- In25Ag10Ge3P2 (C2): ML-r2SCAN electronic DOS at the Fermi energy 0.341 per eV per atom
- cubic Pd13Te3(110) grown on tetragonal Ga2AsP(001) [zincblende (100)]: ML-r2SCAN+rVV10 minimum interfacial distance 2.33 Å
- orthorhombic Au2Er2La6PdSb (Cmmm, No. 65): ML-r2SCAN ΔH_f (incl. SOC) -0.71 eV/atom
- Mg3Zr3Ta2Bi8 (I4): ML-r2SCAN spectral reflectance R(λ) at 550 nm 51.6 %
- cubic Ca6PRh2 (Fm-3m, No. 225): ML-r2SCAN interband contribution to ε_2 at 0.75 eV 11.2
- Pb3TiO5 (I4/m), (231) surface, from the bulk band edges: ML-r2SCAN electron affinity (EA) 2.60 eV
- orthorhombic PtSeSn (Pca21, No. 29), As substituting for Se (As_Se), in the growth that favours it most: ML-r2SCAN with HSE06 band edges (remark: further charges may be stable) defect formation energy of the 0 charge state for E_F at the valence band edge 0.93 eV
- Ba6ZrS8 (Fm-3m): ML-r2SCAN+rVV10 phonon free energy at 298 K -33 meV atom⁻¹
- triclinic Ni2O9PdSi2Zn (P-1, No. 2), (01-1) slab: ML-r2SCAN+U estimated energy gap at the surface 0.78 eV
- RbAlMo2O8 (P-3m1): ML-r2SCAN highest longitudinal-optic (LO) polar mode frequency 1014 1/cm
- Sr2GaSnN3 (Pnma): ML-HSE06 density 5.47 g cm⁻³
- orthorhombic CuLaNi (Imma, No. 74): ML-r2SCAN ε′(633 nm) -1.7
- monoclinic Cu2Nb2O8Zn (P21/c, No. 14): ML-r2SCAN+U magnetic transition temperature (MFA) 26.4 K
- tetragonal LaN4Rb2Re (I-4, No. 82): ML-r2SCAN shifted to the HSE06 gap index of refraction at 589 nm for light polarized perpendicular to the c-axis 2.44
- Gd2TcP6 (Pbam): ML-r2SCAN electronic DOS at the Fermi energy 0.236 per eV per atom
- silicon calcium titanium oxide glass (Si0.49Ca0.45Ti0.06O1.55): ML-r2SCAN+rVV10 (remark: a learned potential made the glass) mean cationic coordination number ⟨CN⟩ 5.06